Ca7CdS8O16 [Cm] / ML-r2SCANh / predicted bandgap energy 3.91 eV
AlAs0.8125Sb0.1875/In0.3125Ga0.6875As on GaAs(001) / ML-HSE06 with spin–orbit coupling (remark: this method failed a lab check) / conduction band offset ΔEc (positive if lower in the first layer) -0.33 eV
Ca3Ni3Se2O12 [P1] / ML-r2SCAN+U / predicted bandgap energy 2.41 eV
Ca3P4 [Fdd2], S on P's site / ML-HSE06 hybrid DFT (remark: further charges may be stable) / ε(1+/0) − Ev 0.64 eV
melt-quenched amorphous Ba₀.₈₇Nb₀.₁₃Ox / ML-r2SCAN+rVV10 (remark: a learned potential made the glass) / E-modulus 39.1 GPa
intermetallic Ba₂Ca₆Ir [Fm3̄m, #225] / ML-r2SCAN meta-GGA / ΔHf -0.15 eV/atom
Sc5Dy3Ga [P63/mcm], (10-10) surface / ML-r2SCAN meta-GGA / E_vac − EF 3.32 eV
Ga2CrMoO6 [C2/c] / ML-r2SCAN meta-GGA / shear modulus μ 70 GPa
melt-quenched amorphous Te₀.₄₉Ge₀.₂₈Se₀.₂₃ / ML-r2SCAN+rVV10 (remark: a learned potential made the glass) / E-modulus 18.8 GPa
SmNi₂Sb₂ (samarium nickel antimonide) [P4/nmm, #129] / ML-r2SCAN meta-GGA / ΔHf -0.66 eV/atom
Cu₂HfO₃ (copper hafnium oxide) [P1̄, #2] / ML-r2SCAN+U / high-frequency dielectric constant 5.42
monolayer SnS₂ contacted by ZrC(100) / ML-r2SCAN+rVV10 with HSE06 band edges (remark: this method failed a lab check) / Schottky barrier to the conduction band 0.14 eV
Pnma LaLuO3(001) on Fm-3m GeTe(100), fit 2 / ML-r2SCAN+rVV10 (remark: this method failed a lab check) / work of separation 0.96 J/m²
PtAuGaSi [Pmn21] / ML-r2SCAN meta-GGA / shear modulus μ 45.0 GPa
Sr₂GeSe₄ [Pnma, #62] / ML-G0W0 with spin-orbit coupling / predicted bandgap energy 3.48 eV
amorphous Ge19Te49S32 / ML-r2SCAN+rVV10 (remark: a learned potential made the glass) / density 4.46 g/cm³
intermetallic Ni₃IrCu₂ [Fddd, #70] / ML-r2SCAN meta-GGA / shear modulus μ 83 GPa
intermetallic AgBi [Cmcm, #63] / ML-r2SCAN+rVV10 / shear modulus μ 15.5 GPa
Nd₂CrBiSe₅ (neodymium chromium bismuth selenide) [Cc, #9] / ML-r2SCAN+D4 / bulk modulus 58 GPa
YZn₃ on top of AlGaSb₂(110) / ML-r2SCAN meta-GGA / interfacial energy γ 0.28 J/m²
KLaO₂(101̄4)/Ta₂O₅(100) heterostructure, coincidence cell 2 / ML-r2SCAN+rVV10 with HSE06 band edges / valence band offset ΔEv (positive if lower in the substrate) 0.98 eV
P₂O₃ [P1̄, #2], (011) surface, from the bulk band edges / ML-HSE06 hybrid DFT / VBM depth below vacuum 6.73 eV
MoSe₂(0001) covered by hexagonal NbN(101̄0), coincidence cell 2 / ML-r2SCAN+rVV10 (remark: this method failed a lab check) / work of separation 0.42 J/m²
BaSnO₃(110) covered by Mo(110) / ML-r2SCAN+rVV10 (remark: this method failed a lab check) / work of separation 2.80 J/m²
Na₆LaSb₃ (sodium lanthanum antimonide) [R3̄m, #166] / ML-r2SCAN meta-GGA / average lattice thermal conductivity κL at 300 K without isotope scattering (Boltzmann transport equation, r2SCAN) 0.76 W m-1 K-1
GaGeIrS2 [Cm] / ML-r2SCAN meta-GGA / shear modulus μ 67 GPa
LaScNi2Ge2 [P-3m1], (0001) surface / ML-r2SCAN meta-GGA / E_vac − EF 1.93 eV
Fr₂OsCl₆ (francium osmium chloride) [Fm3̄m, #225], (111) surface / ML-r2SCAN+rVV10 / VBM depth below vacuum 5.05 eV
Ge₂Sb [P3̄m1, #164] / ML-r2SCAN+rVV10 / predicted bandgap energy 0.00 eV
Ca₄TlNbO₈ (calcium thallium niobium oxide) [P2₁/c, #14], (102̄) surface, from the bulk band edges / ML-HSE06 hybrid DFT / VBM depth below vacuum 5.60 eV
intermetallic Sr₆Zn₂Bi [Immm, #71] / ML-r2SCAN meta-GGA / shear modulus μ 12.4 GPa
melt-quenched amorphous Si₀.₉₇La₀.₀₃Ox / an ML model of a learned potential / density 2.30 g/cm³